* cubic La2Sn2O7(100) covered by cubic Mo(110): ML-r2SCAN+rVV10 (remark: this method failed a lab check) work of separation 2.26 J/m²
* tetragonal Ta4N5(001) covered by cubic CuS2(110): ML-r2SCAN+rVV10 (remark: this method failed a lab check) work of separation 2.01 J/m²
* cubic NaBr(100) covered by rhombohedral RbHoO2(10-11): ML-r2SCAN+rVV10 (remark: this method failed a lab check) work of separation 0.39 J/m²
* hexagonal WSe2(0001) covered by cubic NaI(100): ML-r2SCAN+rVV10 (remark: this method failed a lab check) work of separation 0.24 J/m²
* SiO2(101) [P4_12_12] covered by rhombohedral CaSnO3(10-14): ML-r2SCAN+rVV10 (remark: this method failed a lab check) work of separation 2.45 J/m²
* tetragonal Bi2O2Se(112) covered by cubic CoSi2(111): ML-r2SCAN+rVV10 (remark: this method failed a lab check) work of separation 1.28 J/m²
* rhombohedral Ba3V2O8(01-12) covered by cubic ZnS(100): ML-r2SCAN+rVV10 (remark: this method failed a lab check) work of separation 0.88 J/m²
* cubic AlP(110) covered by cubic PbTiO3(100): ML-r2SCAN+rVV10 (remark: this method failed a lab check) work of separation 1.32 J/m²
* monoclinic As2Te3(201) covered by rhombohedral RbLaO2(10-14): ML-r2SCAN+rVV10 (remark: this method failed a lab check) work of separation 0.30 J/m²
* I4/mmm In(001) on R-3c Al2O3(01-12): ML-r2SCAN+rVV10 (remark: this method failed a lab check) work of separation 0.57 J/m²
* tetragonal CuGaS2(101) covered by cubic Pd(111): ML-r2SCAN+rVV10 (remark: this method failed a lab check) work of separation 1.82 J/m²
* tetragonal AlGaAs2(001) [zincblende (100)] covered by trigonal SiO2(10-10): ML-r2SCAN+rVV10 (remark: this method failed a lab check) work of separation 1.76 J/m²
* Pn-3m SiC2N4(111) on I-42d ZnGeP2(110), fit 2: ML-r2SCAN+rVV10 (remark: this method failed a lab check) work of separation 0.92 J/m²
* orthorhombic BiVO4(010) covered by tetragonal In(110): ML-r2SCAN+rVV10 (remark: this method failed a lab check) work of separation 0.50 J/m²
* P42/mnm SnO2(100) on I-4 Cu2ZnSnS4(100): ML-r2SCAN+rVV10 (remark: this method failed a lab check) work of separation 1.16 J/m²
* hexagonal AlN(11-20) covered by cubic CdS(110): ML-r2SCAN+rVV10 (remark: this method failed a lab check) work of separation 0.89 J/m²
* tetragonal BaZrN2(001) covered by tetragonal TaAs(001): ML-r2SCAN+rVV10 (remark: this method failed a lab check) work of separation 1.72 J/m²
* rhombohedral Sb2Te2Se(0001) covered by tetragonal HfH2(101): ML-r2SCAN+rVV10 (remark: this method failed a lab check) work of separation 0.76 J/m²
* monoclinic Lu2Si2O7(110) covered by orthorhombic CrB(010): ML-r2SCAN+rVV10 (remark: this method failed a lab check) work of separation 1.65 J/m²
* hexagonal SrCuAs(10-10) covered by cubic CsF(100), lattice match 2: ML-r2SCAN+rVV10 (remark: this method failed a lab check) work of separation 0.48 J/m²
* cubic Si(110) covered by tetragonal Th2N2Te(101), lattice match 2: ML-r2SCAN+rVV10 (remark: this method failed a lab check) work of separation 1.07 J/m²
* cubic MgAg(100) covered by hexagonal MoP(10-10): ML-r2SCAN+rVV10 (remark: this method failed a lab check) work of separation 2.18 J/m²
* orthorhombic BaGeO3(001) covered by tetragonal Nb3B2(111): ML-r2SCAN+rVV10 (remark: this method failed a lab check) work of separation 1.33 J/m²
* orthorhombic YCuS2(100) covered by tetragonal Bi2O2Se(103): ML-r2SCAN+rVV10 (remark: this method failed a lab check) work of separation 0.83 J/m²
* InSe(0001) [P6_3/mmc] covered by cubic BaO(100): ML-r2SCAN+rVV10 (remark: this method failed a lab check) work of separation 0.32 J/m²
* Fm-3m Pb(100) on P4/nmm CaHI(001): ML-r2SCAN+rVV10 (remark: this method failed a lab check) work of separation 0.23 J/m²
* P42/mnm CoGa3(100) on P63/mmc Mg(0001): ML-r2SCAN+rVV10 (remark: this method failed a lab check) work of separation 1.76 J/m²
* P21 HfZrO4(001) [ferroelectric hafnia (100)] on I-4 ZnIn2Se4(100): ML-r2SCAN+rVV10 (remark: this method failed a lab check) work of separation 0.53 J/m²
* hexagonal ZnO(10-10) covered by cubic TiW(100) [bcc (100)]: ML-r2SCAN+rVV10 (remark: this method failed a lab check) work of separation 2.81 J/m²
* tetragonal SnO2(110) covered by cubic Rh(110): ML-r2SCAN+rVV10 (remark: this method failed a lab check) work of separation 1.92 J/m²
* Pm-3m RuAl(110) on P63/mmc Sr(0001): ML-r2SCAN+rVV10 (remark: this method failed a lab check) work of separation 2.23 J/m²
* monoclinic Lu2Si2O7(110) covered by cubic CaO(100): ML-r2SCAN+rVV10 (remark: this method failed a lab check) work of separation 1.10 J/m²